compound  space group  functional  remark  result
InxGa1−xAs (x = 0.5)/AlxGa1−xAs (x = 0.4375) interface, coherently strained to (001)-oriented In0.75Al0.25As  -  ML-HSE06+SOC  this method failed a lab check  valence band discontinuity ΔE_v (positive if higher in In0.5Ga0.5As) 0.1 eV
SnF4(001) [I4/mmm]/InTaO4(010) [P2/c] interface  -  ML-r2SCAN+rVV10 with HSE06 band edges  -  valence band discontinuity ΔE_v (positive if higher in SnF4) -4.0 eV
Mn3V4(PO4)6  P321  ML-r2SCAN+U and HSE06  -  static dielectric constant 9
(101)-oriented La3NiPd surface  P4/mmm  ML-r2SCAN+D4  -  specific surface energy 0.9 J m⁻²